Properties predicted by machine learning:

ML-r²SCAN run on Ce11MgN10 in P1 finished: interband ε2 (3 eV) = 6.5
ML-r²SCAN run on tetragonal HgPbSb4Ti10 in I422, no. 97 finished: interband ε2 (3 eV) = 13
ML-r²SCAN run on orthorhombic MgSi3Y2 in Pnma, no. 62 finished: interband ε2 (3 eV) = 16
ML-r²SCAN run on tetragonal Al3RhTi12 in P4/mmm, no. 123 finished: interband ε2 (3 eV) = 15
ML-r²SCAN run on rhombohedral BaCuGe2 in R3m, no. 160 finished: interband ε2 (3 eV) = 11
ML-r²SCAN run on hexagonal AuCa3Rh2Zn3 in P-62m, no. 189 finished: interband ε2 (3 eV) = 10
ML-r²SCAN run on hexagonal CaGe2Mn3 in P63/mmc, no. 194 finished: interband ε2 (3 eV) = 10
ML-r²SCAN run on Sc4Cd3 in I4/mmm finished: interband ε2 (3 eV) = 11
ML-r²SCAN run on orthorhombic CHo4Si2 in Cmce, no. 64 finished: interband ε2 (3 eV) = 11
ML-r²SCAN run on hexagonal IrPtSn in P63/mmc, no. 194 finished: interband ε2 (3 eV) = 12
ML-r²SCAN run on tetragonal Au16Co3Sr4 in P4/mmm, no. 123 finished: interband ε2 (3 eV) = 9
ML-r²SCAN run on hexagonal AgSnYb in P-62m, no. 189 finished: interband ε2 (3 eV) = 13